Machine-learning estimates, not calculations

Fe2B(001) [I4/mcm] grown on YP(100) [Fm-3m]
functional: ML-predicted r2SCAN+rVV10
work of interfacial separation: 2.3 J/m^2

ScS(100) [Fm-3m] grown on Ca4As2O(001) [I4/mmm]
functional: ML-predicted r2SCAN+rVV10
remark: this method failed a lab check: work of separation
work of interfacial separation: 0.5 J/m^2

Pnma SnSe(100) on C2/m AlNbO4(20-1)
functional: ML-predicted r2SCAN+rVV10
work of interfacial separation: 0.3 J/m^2

ZrTe3(001) [P2_1/m] grown on Ti5Se4(100) [I4/m]
functional: ML-predicted r2SCAN+rVV10
work of interfacial separation: 0.4 J/m^2

Fm-3m LaH2(111) on P42/mnm Ti2N(110)
functional: ML-predicted r2SCAN+rVV10
work of interfacial separation: 2 J/m^2

Fm-3m Ag(110) on Im-3m Nb(110)
functional: ML-predicted r2SCAN+rVV10
work of interfacial separation: 2.9 J/m^2

Cs2HgO2(101) [I4/mmm] grown on KZnF3(100) [Pm-3m]
functional: ML-predicted r2SCAN+rVV10
work of interfacial separation: 0.7 J/m^2

Pm-3m BaNbO3(111) on R-3m MoB2(10-14)
functional: ML-predicted r2SCAN+rVV10
work of interfacial separation: 2.4 J/m^2

VIr3(110) [Pm-3m] grown on Pd7Se2(100) [P2_1/c]
functional: ML-predicted r2SCAN+rVV10
work of interfacial separation: 4 J/m^2

P6/mmm TaB2(10-11) on R32 Ni3Se2(10-11)
functional: ML-predicted r2SCAN+rVV10
work of interfacial separation: 1.8 J/m^2

P63/mmc Ru(10-10) on R-3m NaInS2(10-14)
functional: ML-predicted r2SCAN+rVV10
remark: this method failed a lab check: work of separation
work of interfacial separation: 1.9 J/m^2

ScPt3(100) [Pm-3m] grown on B6O(0001) [R-3m]
functional: ML-predicted r2SCAN+rVV10
remark: this method failed a lab check: work of separation
work of interfacial separation: 3.9 J/m^2

NbSe2(0001) [P6_3/mmc] grown on TiSi2(111) [Fddd]
functional: ML-predicted r2SCAN+rVV10
work of interfacial separation: 0.8 J/m^2

TbAs(100) [Fm-3m] grown on ZrOS(110) [P2_13]
functional: ML-predicted r2SCAN+rVV10
remark: this method failed a lab check: work of separation
work of interfacial separation: 1 J/m^2

Os(0001) [P6_3/mmc] grown on GaAs(111)A [F-43m]
functional: ML-predicted r2SCAN+rVV10
remark: this method failed a lab check: work of separation
work of interfacial separation: 2.1 J/m^2

AuZn(100) [Pm-3m] grown on BaAg5(10-10) [P6/mmm]
functional: ML-predicted r2SCAN+rVV10
work of interfacial separation: 2.1 J/m^2